Predictions of a model fitted to DFT for real and hypothetical materials (not first-principles results)

Task: estimate the ML-DFT (r2SCAN) result for Ru2TaP (P4/mmm).
Answer: absorption of a small sphere in water (700 to 1350 nm) 4.1 μm²/μm³

Q: What does ML-DFT (r2SCAN) give for orthorhombic CaSrZn4 (Imm2)?
A: The absorption of a small sphere in water (700 to 1350 nm) is 5.4 μm²/μm³.

Task: estimate the ML-DFT (r2SCAN) result for cubic Ag2CuIn (Fm-3m).
Answer: absorption of a small sphere in water (700 to 1350 nm) 1.0 μm²/μm³

Q: What does ML-DFT (r2SCAN) give for tetragonal MgRhSi2Ti (I-4m2)?
A: The absorption of a small sphere in water (700 to 1350 nm) is 4.9 μm²/μm³.